compound & space group & method & ΔE to next VB (same spin) [eV] \\
\hline
Ta3MnMo9P6O48 & P1 & ML-r2SCAN+U & 0.242 \\
O8P2RuSr & C2/m, #12 & ML-r²SCAN & 0.575 \\
C10H14Fe2NiO6 & P21, #4 & ML-r2SCAN+rVV10 & 0.004 \\
MnO4Tm & I4122, #98 & ML-r2SCAN+U & 0.019 \\
CoGeO6Sc2 & R3, #146 & ML-r2SCAN+U & 0.006 \\
MgMnNiS4 & C2/c & ML-r²SCAN & 0.070 \\
Cs3F7Ni2 & I4/mmm, #139 & ML-r2SCAN+U & 0.000 \\
TaFeSbO6 & P-31c & ML-r2SCAN+U & 0.000 \\